Estimates for ideal, clean interfaces

We ran surrogate r2SCAN+rVV10 on CuPd(110) on CoSi2(110) (fluorite structure) (remark: this method has passed no lab check, and failed one on pairs that react) and found that its W_sep is 3.7 J m⁻².
When Pbca PdSe₂(001) deposited on Pnma SrZrO₃(101) is calculated with surrogate r2SCAN+rVV10, the W_sep is 0.6 J m⁻².
When a film of TiN(001) on CaMoO₄(001) is calculated with surrogate r2SCAN+rVV10 (remark: this method failed a lab check: a work of adhesion's change between two substrates), the W_sep is 0.9 J m⁻².
When F-43m GaP(110) deposited on R-3m AgInO₂(01-12) is calculated with surrogate r2SCAN+rVV10, the W_sep is 1 J m⁻².
We ran surrogate r2SCAN+rVV10 on Fm-3m SrCl₂(111) deposited on R-3m RbLaSe₂(10-14) and found that its W_sep is 0.4 J m⁻².
We ran surrogate r2SCAN+rVV10 on Pm-3m TmAu(100) deposited on P4₂/nmc ZrO₂(001) (remark: this method failed a lab check: work of separation) and found that its W_sep is 2.4 J m⁻².
When I4/mcm W₅Si₃(101) deposited on Fm-3m LiI(110) is calculated with surrogate r2SCAN+rVV10 (remark: this method failed a lab check: work of separation), the W_sep is 0.7 J m⁻².
When Pnnm CrB₄(100) deposited on I4/mmm WSi₂(101) is calculated with surrogate r2SCAN+rVV10, the W_sep is 4.1 J m⁻².
When R-3m Sb(0001) deposited on Im-3m W(111) is calculated with surrogate r2SCAN+rVV10, the W_sep is 2.9 J m⁻².
When Ibam Ti₆Ge₅(010) deposited on I4/mmm Ba₄Sb₂O(001) is calculated with surrogate r2SCAN+rVV10 (remark: this method failed a lab check: work of separation), the W_sep is 0.9 J m⁻².
When Pm-3m Ni₃Ge(100) deposited on P4₂/n Zr₃Ge(100) is calculated with surrogate r2SCAN+rVV10, the W_sep is 4.6 J m⁻².
When Fm-3m NbN(100) deposited on P4/nmm TmOI(001) is calculated with surrogate r2SCAN+rVV10 (remark: this method failed a lab check: work of separation), the W_sep is 0.6 J m⁻².
When P4₁32 Nb₃Al₂C(110) deposited on Fm-3m Cs₂SnCl₆(110) is calculated with surrogate r2SCAN+rVV10 (remark: this method failed a lab check: work of separation), the W_sep is 1.3 J m⁻².
When P6₃/mmc Zn(10-10) deposited on P3₂21 SiO₂(10-11) is calculated with surrogate r2SCAN+rVV10 (remark: this method failed a lab check: work of separation), the W_sep is 1.6 J m⁻².
We ran surrogate r2SCAN+rVV10 on a film of Zn(0001) on TaC(001) (remark: this method has passed no lab check, and failed one on pairs that react) and found that its W_sep is 1.4 J m⁻².
We ran surrogate r2SCAN+rVV10 on P-6m2 ZrTe(10-10) on Pnma SrRuO3(010) and found that its W_sep is 1.3 J m⁻².
When I4/mmm Ba2HfS4(001) on P-4m2 Ga2AsP(001) [zincblende (100)] is calculated with surrogate r2SCAN+rVV10, the W_sep is 0.6 J m⁻².
When a film of TiAl(101) on VSi-terminated V₃Si(001) is calculated with surrogate r2SCAN+rVV10 (remark: this method has passed no lab check, and failed one on pairs that react), the W_sep is 4.2 J m⁻².
We ran surrogate r2SCAN+rVV10 on a film of CuZn(110) on α-silicon nitride-structured Si₃N₄(0001) (remark: this method failed its lab check) and found that its W_sep is 1.4 J m⁻².
When R-3c Zr₃O(0001) deposited on C2/c Nb₂O₅(100) is calculated with surrogate r2SCAN+rVV10 (remark: this method failed a lab check: work of separation), the W_sep is 4.9 J m⁻².
We ran surrogate r2SCAN+rVV10 on Fm-3m YSe(100) on Fm-3m SrF2(111) (remark: this method failed a lab check: work of separation) and found that its W_sep is 0.6 J m⁻².
When Fm-3m HfB₁₂(100) deposited on I-4 Cu₂ZnSnS₄(100) is calculated with surrogate r2SCAN+rVV10 (remark: this method failed a lab check: work of separation), the W_sep is 2.1 J m⁻².
When R-3m SnSb₂Te₄(0001) deposited on P-3m1 SrMg₂As₂(0001) is calculated with surrogate r2SCAN+rVV10, the W_sep is 0.6 J m⁻².
We ran surrogate r2SCAN+rVV10 on Pm-3m Ni₃Ge(111) deposited on R-3m KErTe₂(10-14) (remark: this method failed a lab check: work of separation) and found that its W_sep is 1.2 J m⁻².
We ran surrogate r2SCAN+rVV10 on P6322 Ni3N(0001) on I4/mcm V5Si3(110) and found that its W_sep is 5.1 J m⁻².
When R-3m GaGeTe(0001) deposited on P-3m1 Ge₂As₂Te₅(0001) is calculated with surrogate r2SCAN+rVV10, the W_sep is 0.3 J m⁻².
When Fm-3m Mg₂Sn(110) deposited on Fm-3m Li₂S(110) is calculated with surrogate r2SCAN+rVV10, the W_sep is 0.5 J m⁻².
We ran surrogate r2SCAN+rVV10 on Fd-3m NdMg₂(110) deposited on Pm-3m Sr₃BiN(110) (remark: this method failed a lab check: work of separation) and found that its W_sep is 1 J m⁻².
We ran surrogate r2SCAN+rVV10 on P6₃/mmc PtSn(10-11) deposited on P4₂/mnm SnO₂(110) (remark: this method failed a lab check: work of separation) and found that its W_sep is 1.6 J m⁻².
When P4/mbm YB₄(100) deposited on P6₃/mmc Ta₂GaC(0001) is calculated with surrogate r2SCAN+rVV10, the W_sep is 3.1 J m⁻².
When Pnma Co₂Si(001) deposited on Pm-3m LaPb₃(100) is calculated with surrogate r2SCAN+rVV10, the W_sep is 2.3 J m⁻².
When P6₃/mmc AuSn(10-10) deposited on I4/mcm SrS₂(112) is calculated with surrogate r2SCAN+rVV10 (remark: this method failed a lab check: work of separation), the W_sep is 0.8 J m⁻².